A fitted model's guesses for real and hypothetical materials

Crystal, Theory, Remark, Unrelaxed work of separation [J/m²]
a-SiO2/Nb3Zr interface, ML-r2SCAN meta-GGA, a learned potential made the glass, 2.57
"a-ZrO2/Sc3Y interface, interfacial oxygen 4.5 nm⁻²", ML-r2SCAN meta-GGA, a learned potential made the glass, 4.71
a-HfO2/TiSi interface, ML-r2SCAN meta-GGA, a learned potential made the glass, 2.34
HfSi on amorphous HfO2, ML-r2SCAN meta-GGA, a learned potential made the glass, 2.54